Estimates, from a fitted model

# ML-estimated highest phonon frequency [cm⁻¹]; ML-estimated thermal conductivity [W/(m K)]
SnB: 740 39
Ni0.76Mg0.24O: 530 18
LiCuC2: 2000 9
MoP2O8: 1300 5.0
CoSbSe3: 270 1.6
La0.4Ce0.6O1.95: 510 7.7
Mn6O (No. 162): 450 10
ReRb2C2O6: 1600 1.8
Rb3V2F9: 580 1.9
Ni2GaBS5: 800 3.6
CsCdNO: 1200 1.5
BaS0.8Se0.2: 190 3.3
InCsAs2O7: 990 2.3
CaV2SrO7: 950 2.2
Cs6Pd3Cl16: 340 0.8
NaPbSr3: 150 0.57
K3ClO5 (No. 63): 1000 1.2
AgSn4P4NO17: 1300 2.5
ScLiSbF9: 690 1.9
BeSiP2 (No. 33): 620 59
HgAl2Te4: 340 1.2
Sr2Fe0.53Zn0.47TeO6 (No. 12): 760 2.1
Sc0.7In0.3BO3: 1300 9
N3TaO8: 1600 2.0
PtTl2YbCl9: 360 0.65
NaAg5Se3: 210 0.26
Cs2CaMo2O8 (No. 2): 920 1.3
CoCaSO: 610 3.5
In4LaNaO8: 650 2.9
Ho0.2Dy0.8FeO3: 670 3.7
Sc4SbSe2: 280 2.6
Nb3Se6Pt: 300 2.1